Machine-learning estimates, not calculations

Q: What does ML-r2SCAN+rVV10 give for a NbAs(001)/PaIr₃(100) stack?
A: The work of separation is 4.46 J/m2.

Q: What does ML-r2SCAN+rVV10 give for a BiO₂(100)/NaAlF₄(010) stack?
A: The work of separation is 0.64 J/m2.